Estimates from a network trained on simulations for known or invented materials:

Compound, Space group, Case, Method, Result
Ba2SbAsSe5, Cmc21, (110) surface, ML-r²SCAN+rVV10, mean tensile surface stress (τ11 + τ22)/2 0.2 N/m
NaLuMgMoO6, P21, -, ML-r2SCAN meta-GGA, volume per atom 11 Å3/atom
Sr2In17, "R-3m, rhombohedral", -, ML-r2SCAN meta-GGA, "ε″ (interband, 2 eV) 22"
Mg3Pd4Rh4, "Immm, orthorhombic", -, ML-r2SCAN meta-GGA, minimum unscreened plasma frequency 2.9 eV
Sr5Ti7In12Si6Ag6, "P-6m2, hexagonal", -, ML-r2SCAN meta-GGA, density of states at the Fermi level with spin-orbit coupling 0.40 per eV per atom
Na2MnHf2Se6, "P21, monoclinic", -, ML-r2SCAN meta-GGA, volume per atom 25 Å3/atom
TlAs2O6, "P-31m, trigonal", -, ML-r2SCAN meta-GGA, real part of the refractive index 2.1
Mn2In2O, "P-3m1, trigonal", -, ML-r2SCAN meta-GGA, transverse wave speed cT 2.1 km s⁻¹
Ba2MnWO6 (barium manganese tungstate), "Fm-3m, cubic", (111)-oriented surface, ML-r²SCAN+U, mean tensile surface stress (τ11 + τ22)/2 -0.2 N/m
Sn3Fe2Si3, Cmcm, -, ML-r2SCAN meta-GGA, vibrational free energy at 600 K -134 meV atom⁻¹
ErMgGa18Mo3NO37, P2/c, -, ML-r2SCAN meta-GGA, summed IR intensity ΣI_IR 32481 km/mol
Tl4MoO5, Ama2, -, ML-r2SCAN meta-GGA, predicted Eg (direct) 2.6 eV